Estimated by a model fitted to DFT

[ML-predicted DFT-HSE06] monoclinic ZrO2 [P21/c], F on O's site next to interstitial N: E_bind (positive means attraction) for (F_O-N_i)[-] formed from F_O[+] + N_i[2-] = 0.85 eV